orthorhombic Ag2Sc3LiBa3Te9 in Cmcm
functional: ML-r2SCAN+rVV10
energy separation between the two highest valence bands: 0.07 eV

tetragonal AlPt12Sc3 in P4/mmm
functional: ML-r²SCAN
mean ε2 over 800–2500 nm (interband only, no Drude term): 28